Learned estimates of DFT results for known or invented materials (not simulated directly):

We ran ML-r2SCAN+rVV10 on monoclinic AsCa4Cl5 (space group C2/m) and found that its m_e* is 0.58 m₀. We ran ML-r2SCAN with HSE06's shift on amorphous Ta–Pb–O (27.2 at.% Ta, 2.4 at.% Pb and 70.4 at.% O) (remark: a learned potential made the glass; this method failed a lab check) and found that its predicted optical band gap E_g from the Tauc plot is 4.54 eV. We ran ML-r2SCAN+rVV10 on a dilute Ru solute in Ga (space group R-3m) and found that its dissolution energy from the elemental solute is -0.04 eV. We ran ML-r2SCAN on the (Cr_Pt + Pt_Cr) defect complex in monoclinic CoCr2FePd5Pt7 (space group P2/m) (charge: 0) and found that its site-exchange energy for two neighboring atoms is 0.14 eV. We ran ML-r2SCAN on tetragonal CuO6Si2Sr (space group I4/mmm) and found that its hole effective mass is 12.7 m₀. When hexagonal InPdTm (space group P-62m) is calculated with ML-r2SCAN, the plasma frequency is 3.93 eV. When Al (110) deposited on V (110) is calculated with ML-r2SCAN+rVV10 (remark: this method failed a lab check), the work of separation per unit area is 3.76 J/m². When the (11-2) surface of Pb2Cu(PO4)2 (space group C2/m) (from the bulk band edges) is calculated with ML-HSE06, the ionization potential is 7.78 eV. We ran ML-r2SCAN on amorphous Hf49Ti44Ta7 oxide (remark: a learned potential made the glass) and found that its zero-frequency dielectric constant is 22.9. We ran ML-r2SCAN+rVV10 on monoclinic H6CSI2O4 (space group C2) and found that its predicted electronic band gap is 2.43 eV. When amorphous Hf–Al–La–Nb–O (19 at.% Hf, 8.8 at.% Al, 4.9 at.% La, 2.5 at.% Nb and 64.8 at.% O) is calculated with ML-r2SCAN with HSE06's shift (remark: a learned potential made the glass; this method failed a lab check), the predicted optical band gap E_g from the Tauc plot is 4.69 eV. When the InAs1−xPx (x = 0.75)/In0.375Al0.625As0.8125Sb0.1875 heterojunction, strained to In0.875Al0.125As (001) is calculated with ML-HSE06 with spin–orbit coupling (remark: this method failed a lab check), the electron barrier from the first layer into the second layer is 0.46 eV.